Machine-learning estimates, not calculations

When a MgS(100)/InVO₄(001) stack is calculated with ML-estimated r²SCAN+rVV10, the work of separation is 1 J/m².